compound; space group; system; functional; remark; result
Rb2CuCrTe4; Fddd; -; ML-r2SCAN+rVV10; -; estimated bandgap 0.00 eV
SrO2(001)/MgF2(100) heterointerface; -; -; ML-r2SCAN+rVV10 with HSE06 band edges; -; VBO (SrO2 relative to MgF2) 5.63 eV
Bi(0001) deposited on NaF(110) (rock salt type); -; -; ML-r2SCAN+rVV10 with HSE06 band edges; -; electron injection barrier 4.17 eV
MgCd3Se4; P-43m; -; ML-r2SCAN meta-GGA; -; modulus of rigidity 15.5 GPa
non-crystalline Ge–Te–Se (63 at.% Ge, 12 at.% Te and 25 at.% Se); -; -; ML-r2SCAN with HSE06's shift; "a learned potential made the glass; this method failed a lab check"; estimated optical band gap E_g from the Tauc plot 0.45 eV
YGeO3; #57; temp. 300 K; ML-r2SCAN meta-GGA; -; isotopically pure lattice thermal conductivity 6.1 W m⁻¹ K⁻¹
AgTlTe2(210); #123; -; ML-r2SCAN+rVV10; -; work function φ 4.74 eV
MnIr3; #123; -; ML-r2SCAN meta-GGA; -; bulk modulus B 292 GPa
InF3(01-12) covered by LaS(100), coincidence cell 2; -; -; ML-r2SCAN+rVV10; this method failed a lab check; work of separation per unit area 2.19 J m⁻²
CuGe3; Cmmm; -; ML-DFT (PBEsol); -; bulk resistivity at room temperature 10.4 μΩ·cm
non-crystalline Hf0.4Si0.32Ta0.2Al0.08Ox; -; -; ML-r2SCAN+rVV10; a learned potential made the glass; E 97 GPa
ScPt contact on GaP(001); -; -; ML-r2SCAN meta-GGA; -; interface energy E_int 0.35 J m⁻²